A fitted model's guesses

1. RhNi6Hf5 (Immm, No. 71): ML-r2SCAN meta-GGA spin polarisation of current -1 %
2. MoHf5Si2 (P-4m2, No. 115): ML-r2SCAN meta-GGA spin polarisation of current 3 %
3. ScCu2F8 (C2/m, No. 12): ML-r2SCAN meta-GGA spin polarisation of current 57 %
4. Ni21Ti2B6 (Fm-3m, No. 225): ML-r2SCAN meta-GGA spin polarisation of current 9 %
5. Bi2Cu2Y3Sr11O6 (Pc, No. 7): ML-r2SCAN+rVV10 spin polarisation of current -7 %
6. Pt6Pd2Ni (Immm, No. 71): ML-r2SCAN meta-GGA spin polarisation of current 5 %
7. Cr3Zn2MgO8 (R-3m, No. 166): ML-r2SCAN+U spin polarisation of current 100 %
8. CoMo8Nb3 (R3m, No. 160): ML-r2SCAN meta-GGA spin polarisation of current -11 %
9. Cu4Zr3Ag (I4/mmm, No. 139): ML-r2SCAN meta-GGA spin polarisation of current -15 %
10. Ni12Sm2P7 (P-6, No. 174): ML-r2SCAN meta-GGA (remark: 4f moments left out) spin polarisation of current 12 %
11. CoAuIn4 (P4/mmm): ML-r2SCAN meta-GGA spin polarisation of current 38 %
12. CaScSi2Mo2 (P-1): ML-r2SCAN meta-GGA spin polarisation of current 7 %